Approximate values from a learned model for real and hypothetical materials.

Compound  Theory  Remark  Interfacial work of separation [J m-2]
ThPt2 (2L)  ML-r2SCAN+rVV10  this method failed a lab check  0.440
PdSO3 (2L)  ML-r2SCAN+rVV10  this method failed a lab check  0.309
bilayer VGeTe3  ML-r2SCAN+rVV10  this method failed a lab check  0.299
MnGeTe3 (2L)  ML-r2SCAN+rVV10  this method failed a lab check  0.325
MoZnSeO6 (2L)  ML-r2SCAN+rVV10  this method failed a lab check  0.497
PdO2 (2L)  ML-r2SCAN+rVV10  this method failed a lab check  0.384
bilayer ThS3  ML-r2SCAN+rVV10  this method failed a lab check  0.279
As2SO6 (2L)  ML-r2SCAN+rVV10  this method failed a lab check  0.315
bilayer MnAs2Se4  ML-r2SCAN+rVV10  this method failed a lab check  0.307
UCSe (2L)  ML-r2SCAN+rVV10  this method failed a lab check  0.371
As2Te2S (2L)  ML-r2SCAN+rVV10  this method failed a lab check  0.326
TaCoTe4 (2L)  ML-r2SCAN+rVV10  this method failed a lab check  0.357
CuTe2S (2L)  ML-r2SCAN+rVV10  this method failed a lab check  0.424
bilayer GaGeS  ML-r2SCAN+rVV10  this method failed a lab check  0.253
bilayer CrGeI  ML-r2SCAN+rVV10  this method failed a lab check  0.287
NbCoTe4 (2L)  ML-r2SCAN+rVV10  this method failed a lab check  0.365
MoCoTeO6 (2L)  ML-r2SCAN+rVV10  this method failed a lab check  0.543
VAgP2Se6 (2L)  ML-r2SCAN+rVV10  this method failed a lab check  0.263
bilayer VNi2Te2  ML-r2SCAN+rVV10  this method failed a lab check  0.381
bilayer AgAlP2Se6  ML-r2SCAN+rVV10  this method failed a lab check  0.257
ZrTeS (2L)  ML-r2SCAN+rVV10  this method failed a lab check  0.283
InSe (2L)  ML-r2SCAN+rVV10  this method failed a lab check  0.240
Ga2TeS2 (2L)  ML-r2SCAN+rVV10  this method failed a lab check  0.262
CoTiS3 (2L)  ML-r2SCAN+rVV10  this method failed a lab check  0.375
CoSb2O3Br2 (2L)  ML-r2SCAN+rVV10  this method failed a lab check  0.251
FeTe (2L)  ML-r2SCAN+rVV10  this method failed a lab check  0.324
CrSbTe3 (2L)  ML-r2SCAN+rVV10  this method failed a lab check  0.318
bilayer CrScH3F3  ML-r2SCAN+rVV10  this method failed a lab check  0.411
bilayer Cr3Se4  ML-r2SCAN+rVV10  this method failed a lab check  0.368
bilayer FeO(OH)  ML-r2SCAN+rVV10  this method failed a lab check  0.912
GaTe (2L)  ML-r2SCAN+rVV10  this method failed a lab check  0.232
GeP2S6 (2L)  ML-r2SCAN+rVV10  this method failed a lab check  0.259